Machine-learning estimates, not calculations

hexagonal LiPd(0001) on top of hexagonal YSi2(10-10) | ML-r2SCAN+rVV10 | work of separation W_sep 2.7 J/m2
TaN(11-20) [P-6m2] on top of monoclinic Ta2O5(100) | ML-r2SCAN+rVV10 (remark: this method failed a lab check: work of separation) | work of separation W_sep 2.93 J/m2
Al-terminated V2AlC(0001) with a Mo(110) overlayer | ML-r2SCAN+rVV10 (remark: this method has passed no lab check, and failed one on pairs that react) | work of separation W_sep 4.54 J/m2
rutile-structured GeO2(100) with a Ga(010) overlayer | ML-r2SCAN+rVV10 (remark: this method failed a lab check: a work of adhesion's change between two substrates) | work of separation W_sep 1.06 J/m2
Pnma NiGe(001) on I41/amd SrCu2O2(100) | ML-r2SCAN+rVV10 (remark: this method failed a lab check: work of separation) | work of separation W_sep 1.58 J/m2
α-NdB3O6(10-1) on top of cubic ZnSe(100) | ML-r2SCAN+rVV10 | work of separation W_sep 0.44 J/m2
orthorhombic GeF2(011) on top of cubic InAs(110) | ML-r2SCAN+rVV10 | work of separation W_sep 0.28 J/m2
hexagonal Zr(0001) on top of cubic ScAl3(110) | ML-r2SCAN+rVV10 | work of separation W_sep 3.35 J/m2
Fm-3m Au(111) on P63/mmc Ti(0001) | ML-r2SCAN+rVV10 | work of separation W_sep 4.54 J/m2
tetragonal PrOI(001) on top of tetragonal InGaAs2(100) [zincblende (110)] | ML-r2SCAN+rVV10 | work of separation W_sep 0.24 J/m2
orthorhombic perovskite SrNbO3(100) on top of tetragonal BiOCl(001) | ML-r2SCAN+rVV10 (remark: this method failed a lab check: work of separation) | work of separation W_sep 0.79 J/m2
CaO(001) with a TiN(001) overlayer | ML-r2SCAN+rVV10 (remark: this method failed a lab check: a work of adhesion's change between two substrates) | work of separation W_sep 0.69 J/m2
cubic Laves phase YRh2(100) on top of hexagonal WB2(0001) | ML-r2SCAN+rVV10 | work of separation W_sep 4.5 J/m2
hexagonal YSi2(11-20) on top of tetragonal TlInSe2(100) | ML-r2SCAN+rVV10 (remark: this method failed a lab check: work of separation) | work of separation W_sep 0.5 J/m2
Pnnm Pd2B(101) on R-3 ZnTiO3(0001) | ML-r2SCAN+rVV10 (remark: this method failed a lab check: work of separation) | work of separation W_sep 1.03 J/m2
tetragonal CaMoO4(001) on top of cubic Cs2SnCl6(100) | ML-r2SCAN+rVV10 | work of separation W_sep 0.23 J/m2